Estimates, from a fitted model

# ML-estimated forbidden gap [eV]; ML-estimated average atomic volume [Å³]; ML-estimated static dielectric constant; ML-estimated incompressibility [GPa]; ML-estimated Debye temperature [K]
Cs3Sb0.6Bi1.4Cl9 | 2.88 33.4 11.5 14.6 146
Bi$_{0.51}$Sb$_{1.49}$Se$_3$ | 0.93 27.3 97 35.3 176
SiNi$_2$Se$_4$ | 0.88 18.78 13.6 74 263
GeSrS$_3$ | 3.04 24.5 9.9 38.0 270
Re$_{0.2}$HgTe$_{0.8}$Br | 1.72 31.0 17.2 21.1 113
Y$_{0.75}$Er$_{0.25}$V$_2$BiO$_8$ | 2.68 13.69 22.7 114 362
NaGaMo$_2$O$_8$ | 4.00 14.33 7.5 48.4 351
Si$_{0.0578}$Al$_{0.0102}$Ge$_{0.916}$Sn$_{0.016}$ (Fd-3m) | 0.68 22.8 16.2 72 353
ZnAlGaTeSe$_3$ | 2.58 25.5 9.5 44.1 253
RbGeAsS$_4$ | 2.49 26.8 10.7 16.4 193
Mg$_4$CdGaInTe$_8$ | 1.78 32.3 9.7 32.4 178
EuZn$_2$N$_2$ | 1.49 13.59 20.5 119 414
Zr$_{0.9}$Sn$_{0.1}$S$_3$ | 1.85 21.2 10.7 40.5 285
Ba$_2$Y$_2$GeO$_7$ | 4.99 15.56 14.5 117 410
H$_2$Br$_{0.8}$N$_{0.2}$ClO$_3$ | 3.36 13.95 5.5 14.3 204
TlSc$_{0.7}$Dy$_{0.3}$S$_2$ | 1.62 23.7 30.7 53 236
MgMnB$_2$P$_5$ | 0.94 14.66 15.1 95 514
Er$_3$V$_6$Si$_2$Sb$_3$O$_{28}$ | 2.45 12.37 12.7 130 466
Sb2Te2.52Se0.48 | 0.32 31.2 203 39.1 171
Ag$_5$AlSe$_4$ | 1.27 22.2 12.3 48.9 163
BiZnS3 | 1.49 23.0 32.0 41.0 218
SrCuOF | 2.87 15.02 12.7 78 321
Hf0.14Ti1.86O4 (Pbcn) | 3.18 10.51 54 199 651
Be0.97Ba0.03S | 4.20 14.94 7.5 100 632